# ML estimates

ML-r2SCAN+rVV10 predicts that orthorhombic Ag₃CoS₃ [Cmce] has a predicted bandgap energy of 0.13 eV.
ML-DFT (r2SCAN) gives rhombohedral lanthanum(III) telluride [R-3m] a predicted bandgap energy of 1.76 eV.